SrZrN (P3m1, #156) by ML-r²SCAN → Poisson ratio (ν) 0.304
Hf5NS4 (I4/m) by ML-r²SCAN → R(450 nm) 60.4 %
Sr2Au (Cmc21, #36) by ML-r²SCAN → DOS at the Fermi level 0.78 per eV per atom
K3TaS4 (I-43m, #217) by ML-r2SCAN+rVV10 → SOC-corrected cohesive energy 4.33 eV/atom
cubic Sr2NiMoO6, neutral vacant oxygen site (Va_O), O-rich by ML-r2SCAN+U → change in total magnetic moment 1.19 μB
La4N3H (Cmmm, #65) by ML-r²SCAN → visible light transmittance of a 10 nm film 71.1 %
PtSnO4 (P1, #1) by ML-r²SCAN → ionic dielectric constant 5.4
MgIn2Zn2 (C2/m) by ML-r²SCAN → R(450 nm) 84.0 %